These calculated values have been blurred a little, so none is exact.

Entry for C substituting for Ge in the amorphous layer at the Ti0.50(Si,Ge)0.50/Si0.5Ge0.5 interface (site 3, coordinated by 4 Ti and 3 Si, wide sample 3): approximate HSE06 with spin–orbit coupling segregation energy from the bulk = about -0.7 eV.
Using approximate HSE06, we find that the segregation energy (from the interior of Si) for the Si0.75Ge0.25/Si(001) heterojunction with Sb on an interfacial Ge or Si site (incorporated dose: 1.69x10^14 at/cm2) (remark: the alloy is an ordered stand-in) is 0.0 eV.
In the approximate PBE0 description of a H interstitial defect complexed with a vacant O site (H_i–Va_O) in alpha-quartz GeO2 (remark: v_O–H_i(+3) may not be converged), the binding energy (positive if they attract) (v_O(+2) + H_i(+1) → v_O–H_i(+3)) is about -0.64 eV.
This section concerns a F interstitial defect complexed with a substitutional Au atom (F_i–Au_Si) in diamond cubic Si, whose transition level below conduction band (+2/+1) in approximate HSE06 is 1.48 eV.
Within the approximate HSE06 approximation, the binding energy (positive if they attract) (between neutral defects) for substitutional Si on the Al site complexed with substitutional O on the As site (Si_Al–O_As) in B3 AlAs takes the value about 1.83 eV.
The shift of the electron barrier obtained with approximate r2SCAN (Ansatz, on VASP's structure) for the As-doped a-Ti0.50(Si,Ge)0.50/Si0.5Ge0.5 contact (wide-cell sample 6, dopant on Ge site 6 in plane 4, with 2 Ge and 2 Si neighbors) is -0.39 eV.
Q: What is the approximate HSE06 segregation energy (from the interior of GaN) for cadmium sitting on aluminum or gallium sites where the Al0.25Ga0.75N layer meets the underlying GaN(0001) (incorporated dose: 2.85x10^14 at/cm2)? A: about 0.0 eV.
Here the binding energy (positive if they attract) (between neutral defects) for a H interstitial defect complexed with a vacant O site (H_i–Va_O) in cubic Sc2O3 (remark: the atom fills the vacancy) is given by approximate HSE06 as about 3.4 eV.
Turning to the orthorhombic BaZnOS (110)/tetragonal ScVO4 (100) heterointerface, the approximate r2SCAN+rVV10 with HSE06 band edges valence offset (film less substrate) amounts to about 2.13 eV.
